Learned estimates of DFT results for real and hypothetical materials

[ML-DFT (r2SCAN)] Ca20Al7VGa4 [P-1]: interband ε2 at 1 eV = 34
[ML-DFT (r2SCAN)] La₃Pd₇Ge₄ [C2/m, #12]: interband ε2 at 1 eV = 30
[ML-DFT (r2SCAN)] NiPd4Ag [Pmmm]: interband ε2 at 1 eV = 43
[ML-DFT (r2SCAN)] BaRh [R-3m]: interband ε2 at 1 eV = 17
[ML-DFT (r2SCAN)] Sc6In3Ga3Cu2Au [P4/nmm]: interband ε2 at 1 eV = 36
[ML-DFT (r2SCAN)] Sn₄PdRh₂Au₄ [F4̄3m, #216]: interband ε2 at 1 eV = 32
[ML-DFT (r2SCAN)] SeNi₃Ge₂ [P6/mmm, #191]: interband ε2 at 1 eV = 31
[ML-DFT (r2SCAN)] Sc₈Tl₃In₆Sn₂S₁₆ [P4̄2m, #111]: interband ε2 at 1 eV = 7